Estimated by a model fitted to DFT

Pb(111) on SnO2(100) (rutile structure); estimated r2SCAN+rVV10 (remark: this method failed a lab check: a work of adhesion's change between two substrates); work of separation: 0.7 J/m²
PrMg(110) with a Rh₂P(110) overlayer; estimated r2SCAN+rVV10; work of separation: 3.5 J/m²
P4/mmm MnPt(001) on Im-3m Li(100); estimated r2SCAN+rVV10; work of separation: 2.8 J/m²
tetragonal YSi₂(103) with a Pd₂Si(101̄0) overlayer; estimated r2SCAN+rVV10; work of separation: 2.6 J/m²
SrTiO₃(110) with a tetragonal YSi₂(103) overlayer; estimated r2SCAN+rVV10 (remark: this method failed a lab check: work of separation); work of separation: 1.1 J/m²
W(110)/MoB₂(101̄4) (rhombohedral MoB₂ type) interface; estimated r2SCAN+rVV10 (remark: this method has passed no lab check, and failed one on pairs that react); work of separation: 4.5 J/m²
ZrSi(111) with a TiN(100) overlayer; estimated r2SCAN+rVV10; work of separation: 1.4 J/m²
KLaTe₂(101̄1) with an YZn(100) overlayer; estimated r2SCAN+rVV10 (remark: this method failed a lab check: work of separation); work of separation: 0.9 J/m²